Estimates from a network trained on simulations for real and hypothetical materials (not simulated directly):

ML-PBEsol+U run on CaO₁₂Ru₂Sr₇ (R32, No. 155) finished: optical index n = 2.29
ML-r²SCAN run on Ag₂SrTe₄Ti (I222, No. 23) finished: optical index n = 3.46
ML-HSE run on KTlF2 (P21/m) finished: optical index n = 1.70
ML-r²SCAN run on I₂Li₅N (Immm, No. 71) finished: optical index n = 1.94
ML-r2SCAN+rVV10 and HSE06 run on Ni(CH₄N₂O)₂(OCN)₂ (P1̄, No. 2) finished: optical index n = 1.654
ML-HSE run on HfTh2Ta2BeN8 (P-3m1) finished: optical index n = 2.94
ML-r²SCAN run on SrZr3Mn4Tl6Cu2Te16 (I222) finished: optical index n = 3.38
ML-HSE run on Ac₂AlRbS₅ (Amm2, No. 38) finished: optical index n = 2.16
ML-HSE run on MgNiO₇P₂ (P1̄, No. 2) finished: optical index n = 1.68
ML-r2SCAN+U and HSE06 run on F₅IrSr (C2/c, No. 15) finished: optical index n = 1.533
ML-r²SCAN run on AgDyOSe (P4/nmm, No. 129) finished: optical index n = 2.64
ML-HSE run on KPbBr3 (Pnma) finished: optical index n = 1.92
ML-HSE run on C₂KLi₆O₁₀Pr (P3̄m1, No. 164) finished: optical index n = 1.612
ML-HSE run on BaGa₂Se₄ (Pnma, No. 62) finished: optical index n = 2.38
ML-r²SCAN run on As₂Cs₂O₆Zr (P3̄m1, No. 164) finished: optical index n = 1.87
ML-r2SCAN, of the electrons alone, at long wavelengths run on O₇P₂Sn₂ (Fd3̄m, No. 227) finished: optical index n = 2.00
ML-PBEsol+U run on ZnRhF6 (R-3) finished: optical index n = 1.89
ML-r2SCAN and r2SCAN+rVV10 run on KUBr6 (Cc) finished: optical index n = 1.86
ML-HSE run on potassium dimolybdate (P1̄, No. 2) finished: optical index n = 1.73
ML-HSE run on Ca₃F₂Nb₄O₁₂ (R3̄m, No. 166) finished: optical index n = 2.07
ML-r2SCAN, of the electrons alone, at long wavelengths run on B₈Br₂ILa₂NaO₁₈Sr₄ (P4₂nm, No. 102) finished: optical index n = 1.76
ML-r2SCANh, of the electrons alone, at long wavelengths run on Ba₂HfOS₃ (P4/nmm, No. 129) finished: optical index n = 2.26
ML-HSE run on HBrO3 (P212121) finished: optical index n = 1.74
ML-r2SCAN and r2SCAN+rVV10 run on RhAsS (Pmn21) finished: optical index n = 4.13